Output of a DFT surrogate for materials that may not exist (not first-principles results):

When a dilute Ge dopant in hexagonal Ti (space group #194) is calculated with ML-DFT (r2SCAN), the dissolution energy from the elemental solute is -1.35 eV.

When a dilute Sn dopant in hexagonal Sc (space group #194) is calculated with ML-DFT (r2SCAN), the dissolution energy from the elemental solute is -1.77 eV.

We ran ML-DFT (r2SCAN) on a dilute Ba dopant in cubic W (space group #229) and found that its dissolution energy from the elemental solute is 7.27 eV.

When a dilute Ga dopant in cubic Au (space group #225) is calculated with ML-DFT (r2SCAN), the dissolution energy from the elemental solute is -0.22 eV.